Machine-learning estimates, not calculations

hexagonal C(0001)/Pt2Si(101) was studied in ML-predicted r2SCAN+rVV10, where its work of separation equals 0.4 J/m2.
Within ML-predicted r2SCAN+rVV10, RbCl(100)/cubic GaN(100) is found to have a work of separation of 1 J/m2.
Within ML-predicted r2SCAN+rVV10, Fm-3m TbTe(100) on P63mc CdS(11-20) (remark: this method failed a lab check: work of separation) is found to have a work of separation of 0.7 J/m2.
Within ML-predicted r2SCAN+rVV10, Ru5Si3(110)/Sr2Nb2O7(010) (remark: this method failed a lab check: work of separation) is found to have a work of separation of 1.4 J/m2.
Within ML-predicted r2SCAN+rVV10, Pt(110)/hexagonal NbN(10-10) is found to have a work of separation of 3.1 J/m2.
P4/mcc TaTe4(100) on P-421m BaS3(100) was studied in ML-predicted r2SCAN+rVV10 (remark: this method failed a lab check: work of separation), where its work of separation equals 0.3 J/m2.
Within ML-predicted r2SCAN+rVV10, TaN(11-20) (P-6m2)/CaP(10-10) (remark: this method failed a lab check: work of separation) is found to have a work of separation of 2.3 J/m2.
Within ML-predicted r2SCAN+rVV10, RuO2(110)/KBrO3(11-20) (remark: this method failed a lab check: work of separation) is found to have a work of separation of 1.3 J/m2.
Within ML-predicted r2SCAN+rVV10, LiBr(100)/FeAs2(101) is found to have a work of separation of 0.4 J/m2.
Rb2O(111)/Ga4GeO8(001) was studied in ML-predicted r2SCAN+rVV10, where its work of separation equals 0.7 J/m2.
Within ML-predicted r2SCAN+rVV10, AgInO2(01-12)/Li2AgSb(100) is found to have a work of separation of 1.2 J/m2.
CdZnTe2(001) [zincblende (100)]/Li3Sb(100) was studied in ML-predicted r2SCAN+rVV10, where its work of separation equals 1.5 J/m2.
Zr5Ge3(10-10)/TiGa3(001) was studied in ML-predicted r2SCAN+rVV10, where its work of separation equals 3.4 J/m2.
Within ML-predicted r2SCAN+rVV10, AuBr(001)/Ba5Ta4O15(0001) is found to have a work of separation of 0.3 J/m2.
AgLaOS(102)/LiH(100) was studied in ML-predicted r2SCAN+rVV10, where its work of separation equals 0.7 J/m2.
Li2S(111)/MgAl2C2(0001) was studied in ML-predicted r2SCAN+rVV10, where its work of separation equals 0.4 J/m2.
Within ML-predicted r2SCAN+rVV10, B13C2(01-12)/cubic ZnS(110) (remark: this method failed a lab check: work of separation) is found to have a work of separation of 2 J/m2.
Within ML-predicted r2SCAN+rVV10, MoN(10-11)/VB2(10-11) is found to have a work of separation of 2.9 J/m2.
Mo2B(211)/Rb2Se3(010) was studied in ML-predicted r2SCAN+rVV10 (remark: this method failed a lab check: work of separation), where its work of separation equals 1.6 J/m2.
Within ML-predicted r2SCAN+rVV10, C2/m CuAl(001) on Pnma Ni2Si(001) is found to have a work of separation of 3.3 J/m2.
Cr2AlC(0001)/FePt(101) was studied in ML-predicted r2SCAN+rVV10, where its work of separation equals 5.1 J/m2.
the Pb(111)–Nb2O5(110) interface was studied in ML-predicted r2SCAN+rVV10 (remark: this method failed a lab check: a work of adhesion's change between two substrates), where its work of separation equals 0.5 J/m2.
Within ML-predicted r2SCAN+rVV10, RuO2(101)/MgB9N(10-11) (remark: this method failed a lab check: work of separation) is found to have a work of separation of 3.3 J/m2.
Within ML-predicted r2SCAN+rVV10, ZrSi2(010)/Ni2In3(0001) is found to have a work of separation of 2.6 J/m2.
Within ML-predicted r2SCAN+rVV10, Cu(001) on NaF(001) (rock salt structure) (remark: this method failed a lab check: a work of adhesion's change between two substrates) is found to have a work of separation of 0.4 J/m2.
Within ML-predicted r2SCAN+rVV10, Al(100)/Ni3N(0001) is found to have a work of separation of 4.2 J/m2.
Within ML-predicted r2SCAN+rVV10, Cmcm YGe(010) on I41/amd Mo2N(100) is found to have a work of separation of 3.1 J/m2.
Ni3P(110)/SbI3(0001) was studied in ML-predicted r2SCAN+rVV10 (remark: this method failed a lab check: work of separation), where its work of separation equals 0.6 J/m2.
Within ML-predicted r2SCAN+rVV10, AlInP2(001) [zincblende (100)]/t-HfO2(001) is found to have a work of separation of 0.5 J/m2.
Within ML-predicted r2SCAN+rVV10, I4/mmm MoSi2(001) on P-3m1 PtSe2(0001) is found to have a work of separation of 0.9 J/m2.
Within ML-predicted r2SCAN+rVV10, Nb3Al2C(100)/Nb2O5(111) (remark: this method failed a lab check: work of separation) is found to have a work of separation of 2.9 J/m2.
Within ML-predicted r2SCAN+rVV10, Mo3Si(110)/HfS3(001) (remark: this method failed a lab check: work of separation) is found to have a work of separation of 2.9 J/m2.